Estimates, from a fitted model

Columns: ML-estimated thermal conductivity [W/(m K)]; ML-estimated highest phonon frequency [cm⁻¹]; ML-estimated Debye temperature [kelvins]; ML-estimated volume per atom [Å³]
As$_2$BaSe$_4$ is 0.78 270 174 28.6
CsSeP is 0.84 490 138 35.5
BeSnCu2Te4 is 3.73 460 235 26.4
Si$_2$MoSe$_6$ is 3.24 550 203 24.2
Se$_{0.08}$Te$_{0.92}$ is 1.20 160 152 33.0
Hg$_3$As$_2$Se$_2$I$_5$ is 0.326 260 115 33.3
NaCo2F7 is 2.63 630 343 12.28
CsY(WO$_4$)$_2$ is 2.52 930 299 14.11
YIO [P4/nmm] is 3.53 530 224 23.9
Nd$_5$Ti$_5$S$_{4.2625}$O$_{12.7875}$ is 2.81 670 407 15.16
BiAsS$_3$ is 0.76 360 199 23.6
Mg$_6$ZnBi$_6$S$_{16}$ is 0.93 360 255 22.5
S$_{1.92}$Se$_{0.08}$Ti$_{1.007}$ is 4.14 370 326 19.31
PdCd$_2$B$_{12}$ is 19.5 1100 679 9.18
TlMg$_2$S$_2$ is 1.84 360 240 22.6
InOsS is 6.6 390 277 18.54